Learned estimates of DFT results for known or invented materials (not first-principles results):

According to ML-r²SCAN+rVV10, amorphous Co51Al28Ti21 oxide (remark: a learned potential made the glass) has an E-modulus of 123 GPa.
At the ML-r2SCAN meta-GGA level, C and Cr on each other's sites in SrCrC (P4/nmm) (charge: 0) shows a formation energy of a close antisite pair of 4.80 eV.
According to ML-DD-r²SCANH with spin-orbit coupling, Ba₃Sr₃Y₂Ga₄O₁₅ (P1) has an estimated band gap of 6.66 eV.
At the ML-r2SCAN meta-GGA level, Ra₃Ga₂SnO₈(001) surface (P2/m) shows a surface energy of 0.69 J m-2.
At the ML-r2SCAN meta-GGA level, Li₂Ni₂GaAlO₆(201) surface (C2) (from the bulk band edges) shows an ionization potential of 5.30 eV.
According to ML-HSE06 hybrid DFT, IrGeF₆ (C2/m) has an estimated band gap of 2.85 eV.
At the ML-r²SCAN+rVV10 level, P42/nmc HfO2(100) on Fm-3m PbSe(110) (remark: this method failed a lab check) shows a work of separation (WoS) of 0.81 J m-2.
According to ML-r²SCAN with HSE06 band edges, Mo2N on CdSe(0001) (remark: this method failed a lab check) has a Schottky barrier Φn of -0.36 eV.